Compound & Symmetry & System & Method & Result \\
\hline
ThGeSe3 & Cm, No. 8 & - & ML-DFT-r2SCAN & maximum piezoelectric strain constant in shear 36 pC/N \\
CuSnSbS4 & Imma, No. 74 & - & ML-DFT-r2SCAN & volume-specific absorption cross-section σ_abs/V of a small sphere in H₂O (400–700 nm) 7.03 μm²/μm³ \\
Ba4CoTaO8 & Cmmm & - & ML-r2SCAN+U shifted to the HSE06 gap & 589 nm birefringence 0.054 \\
RbCeZnTe3 & Cmcm, No. 63 & - & ML-r2SCAN+rVV10 & cohesive energy per atom 3.68 eV per atom \\
Co6GaAl & I4/mmm, No. 139 & - & ML-DFT-r2SCAN & product of resistivity and mean free path 9.0 ×10⁻¹⁶ Ω m² \\
(311)-oriented Mn2V2O7 surface & Fdd2, No. 43 & from the bulk band edges & ML-DFT-HSE06 & CBM depth below vacuum 4.56 eV \\
YHf2Ru3 & P63mc & - & ML-DFT-r2SCAN & density 11.5 g/cm3 \\
CsLa2CuSe4 & Cmcm, No. 63 & - & ML-r2SCAN+rVV10 & estimated minimum direct band gap with spin-orbit coupling 1.24 eV \\